Machine-learning estimates for known or invented materials (not simulated directly)

SrRhSc3 in Imma, orthorhombic by ML-r2SCAN -> max. plasma freq. 2.16 eV
Sc8Al16Pd7Au in C2/m, monoclinic by ML-r2SCAN -> max. plasma freq. 3.67 eV
Rb3Pt2N6 in R-3, rhombohedral by ML-r2SCAN -> max. plasma freq. 1.68 eV
Y4Rh2IrGa in P4/mmm, tetragonal by ML-r2SCAN -> max. plasma freq. 4.70 eV
ZrW6Sn in P4/mmm, tetragonal by ML-r2SCAN -> max. plasma freq. 4.09 eV
Mn2Pt in Cmcm by ML-r2SCAN -> max. plasma freq. 4.04 eV
Nb4VMo in P-3m1, trigonal by ML-r2SCAN -> max. plasma freq. 5.98 eV
LaYHf in P3m1, trigonal by ML-r2SCAN -> max. plasma freq. 3.31 eV
Au6SiIn3 in P21/m, monoclinic by ML-r2SCAN -> max. plasma freq. 5.63 eV
RhPt4Cu5 in P-1, triclinic by ML-r2SCAN -> max. plasma freq. 4.48 eV
Y2MnPd9 in P4/mmm by ML-r2SCAN -> max. plasma freq. 3.93 eV
Fe5IrAl6 in Cmmm by ML-r2SCAN -> max. plasma freq. 2.88 eV